Machine-learning estimates, not calculations

Formula & Theory & Remark & Interfacial work of separation [J m⁻²] \\
\hline
film of YGa2(11-20) (P6/mmm) on La2O3(01-11) (P-3m1) & ML-predicted r2SCAN+rVV10 & this method failed a lab check: work of separation & 1.43 \\
Im-3m Mo(110) on Pnma Ca2Sn(001) & ML-predicted r2SCAN+rVV10 & this method failed a lab check: work of separation & 2.19 \\
film of YGe3(010) (Cmcm) on Ba3P2O8(0001) (R-3m) & ML-predicted r2SCAN+rVV10 & this method failed a lab check: work of separation & 0.56 \\
Fm-3m Cu(100) on C2221 BaNb2O6(001) & ML-predicted r2SCAN+rVV10 & this method failed a lab check: work of separation & 1.14 \\
film of TaSi2(10-11) (P6422) on HoTl(111) (Pm-3m) & ML-predicted r2SCAN+rVV10 & - & 2.72 \\
film of BaMoO3(100) (Pm-3m) on MoN(10-10) (P63mc) & ML-predicted r2SCAN+rVV10 & - & 3.42 \\
I4/m Ta4N5(001) on Fm-3m NbN(100) & ML-predicted r2SCAN+rVV10 & - & 2.83 \\
Cr(110) on LaPO4(010) (monazite structure) & ML-predicted r2SCAN+rVV10 & this method failed a lab check: a work of adhesion's change between two substrates & 0.84 \\